Surrogate-model predictions

Q: What does ML-r²SCAN+rVV10 give for Pm-3n V3Si(111)/Fdd2 Y3Ge5(010)?
A: The separation work is 3.16 J/m².

Task: estimate the ML-r²SCAN+rVV10 result for Pm-3m SrHg(110) on I-42d CuInS2(103) (remark: this method failed a lab check: work of separation).
Answer: separation work 1.86 J/m²

Task: estimate the ML-r²SCAN+rVV10 result for P6_3/mmc Ti2InN(0001)/I4/mmm La2BiO2(103).
Answer: separation work 2.41 J/m²

Task: estimate the ML-r²SCAN+rVV10 result for Pm-3n V3Ge(111)/Fd-3m TiW(111) [bcc (111)].
Answer: separation work 4.97 J/m²

Q: What does ML-r²SCAN+rVV10 give for Pbcn V2C(110)/Pnma BaCeO3(001) (remark: this method failed a lab check: work of separation)?
A: The separation work is 2.71 J/m².

Q: What does ML-r²SCAN+rVV10 give for Cmcm ZrSi2(010)/P-31m CaSb2O6(10-12) (remark: this method failed a lab check: work of separation)?
A: The separation work is 3.02 J/m².

Task: estimate the ML-r²SCAN+rVV10 result for P6_3/mcm Hf5Si3(10-10)/Fm-3m CaS(100) (remark: this method failed a lab check: work of separation).
Answer: separation work 1.37 J/m²

Q: What does ML-r²SCAN+rVV10 give for Fm-3m LiF(100) on Pm-3m KMgH3(100)?
A: The separation work is 0.2 J/m².

Task: estimate the ML-r²SCAN+rVV10 result for P6_3mc ZnO(11-20)/P4/nmm CaHBr(001).
Answer: separation work 0.62 J/m²

Task: estimate the ML-r²SCAN+rVV10 result for Mo(110) deposited on TiC(001) (remark: this method has passed no lab check, and failed one on pairs that react).
Answer: ideal work of separation (W_sep) 3.9 J/m²

Q: What does ML-r²SCAN+rVV10 give for Pnma LaRhO3(100)/F-43m ZnS(110)?
A: The separation work is 1.49 J/m².

Q: What does ML-r²SCAN+rVV10 give for P6_3/mmc Tl(10-10)/Fd-3m Ge(111) (remark: this method failed a lab check: work of separation)?
A: The separation work is 1.26 J/m².

Q: What does ML-r²SCAN+rVV10 give for Pm-3m NbIr3(100) on P63/mcm Sc5Si3(10-10)?
A: The separation work is 5.21 J/m².

Q: What does ML-r²SCAN+rVV10 give for P-3m1 Ti2O(01-11)/I4_1/amd SrCu2O2(100) (remark: this method failed a lab check: work of separation)?
A: The separation work is 1.85 J/m².

Q: What does ML-r²SCAN+rVV10 give for Fm-3m PtIn2(111) on F-43m GaSb(111)B (remark: this method failed a lab check: work of separation)?
A: The separation work is 1.26 J/m².

Q: What does ML-r²SCAN+rVV10 give for I4/m Nb5Se4(100)/Pm-3m ScPt(110)?
A: The separation work is 1.06 J/m².